Neural-network predictions for possibly hypothetical materials.

[an ML model of the study of adsorption in HSE06+D4 (starting from r2SCAN's structures)] Pr2Mn3Cu9As7 (space group P-6), (11-21) surface: ΔE_N* (HSE06+D4) = 0.25 eV
[ML-r2SCAN+rVV10] non-crystalline 37In2O3–43.8SiO2–19.2SnO2 (mol%) (remark: a learned potential made the glass): Young's modulus (Y) = 95 GPa
[ML-r2SCAN+rVV10 with HSE06 band edges] Cu(111) bonded to SrF2(111): n-type barrier height = 3.70 eV
[ML-DFT-HSE06] non-crystalline Ge42Sb4Te54 (remark: a learned potential made the glass): estimated band gap E_g excluding band-tail states = 1.20 eV
[ML-r2SCAN+rVV10 with HSE06 band edges] PbS(100) deposited on CdAs2O6(10-12): valence band offset (PbS relative to CdAs2O6) = 3.65 eV
[ML-r2SCAN+rVV10] Cs6Ge2Te10S (space group Pc): average linear thermal expansion coefficient at 300 K = 27.7 ppm/°C
[ML-DFT-HSE06] Zn2Cd2Se3S (space group C2, monoclinic): estimated band gap = 2.02 eV
[ML-r2SCAN+rVV10 with HSE06 band edges] monolayer SnS2 on WSi2(110) (remark: this method failed a lab check): n-type barrier height = 0.37 eV
[ML-r2SCAN+rVV10] V2PtS6(4 0 -3) surface (space group C2/m, monoclinic): surface energy σ = 0.30 J/m2
[ML-DFT-r2SCAN] amorphous Si50Al33Mg17 oxide (remark: a learned potential made the glass): static dielectric constant = 6.06
[ML-DFT-r2SCAN] non-crystalline 47.4SnO2–32.6HfO2–14.7WO3–5.3Ta2O5 (mol%) (remark: a learned potential made the glass): static dielectric constant = 15.5
[ML-DFT-r2SCAN] Fe2TaLiP2 (space group P2_1/m, monoclinic): bulk modulus B_0 = 129 GPa
[ML-r2SCAN+D3] non-crystalline As29Ge11Te47Se13 (remark: a learned potential made the glass): form. energy = 0.07 eV atom⁻¹
[ML-DFT-r2SCAN] GaLaN2 (space group P2_1/c, monoclinic): estimated band gap = 2.50 eV
[ML-DFT-r2SCAN] ZnCo5Sc2B2(3 1 1) surface (space group P4/mbm, tetragonal): E_vac − E_F = 4.04 eV
[ML-r2SCAN+rVV10] double-layer CrHCl (remark: this method failed a lab check): work of separation W_sep = 0.255 J/m2
[ML-DFT-r2SCAN] InLaBa (space group Cmme, orthorhombic): intrinsic resistivity at 300 K = 126 μΩ cm
[ML-r2SCAN+rVV10] ZnCs2O2(1 0 0) surface (space group Ibam, orthorhombic): ionization potential (IP) = 2.00 eV
[ML-DFT-r2SCAN] Ru2MoHf3(1 1 0) surface (space group P4/mmm, tetragonal): surface energy σ = 2.48 J/m2
[ML-DFT-r2SCAN] SnTi2O5 (space group Pbca, orthorhombic): average electron effective mass = 2.27 m₀
[ML-DFT-r2SCAN] MoTi7N8 (space group Amm2, orthorhombic): estimated band gap = 0.00 eV
[ML-r2SCAN0] MgCd2(PO4)2 (space group P-1): estimated band gap = 6.15 eV
[ML-r2SCAN+rVV10] C14H16N2O6Zn (space group P-1, triclinic): m_h* = 9.5 m₀
[ML-DFT-r2SCAN] V2Si2B4Mo (space group P63/mmc): shear modulus μ = 169 GPa
[ML-DFT-r2SCAN] ZrZnN2 (space group Pna2_1, orthorhombic): κ_L (avg., isotopically pure, 300 K, r2SCAN-BTE) = 14.8 W/mK
[ML-r2SCAN+rVV10] Rb2HgSnTe4 (space group C2/c), (001) surface: ionization potential (IP) = 4.66 eV
[ML-DFT-r2SCAN] TbScO3 (space group Pnma): bulk modulus B_0 = 181 GPa
[ML-DFT-r2SCAN] Ni6Sn6Sc (space group Immm, orthorhombic): shear modulus μ = 57 GPa
[ML-r2SCAN+rVV10] uzonite (As4S5), (0 0 1) slab: surface energy σ = 0.15 J/m2
[ML-DFT-r2SCAN] non-crystalline Ge17As29Ga24Se30 (remark: a learned potential made the glass): static dielectric constant = 16.0
[ML-DFT-r2SCAN] amorphous Si71Sb29 oxide (remark: a learned potential made the glass): static dielectric constant = 5.80
[ML-DFT-r2SCAN] Sr2Fr3F7 (space group I4/mmm, tetragonal) (remark: without LO-TO splitting): highest Γ-point phonon frequency = 370 cm^-1